# Surrogate-model predictions for materials that may not exist

With ML-DFT (r2SCAN), we obtain for TaPt5 (P4/mmm, #123) a mean atomic volume of 15.6 Å^3/atom.
Calculations on V6CoSi3Au9 (I4/mmm, #139) with ML-DFT (r2SCAN) yield a mean atomic volume of 15.7 Å^3/atom.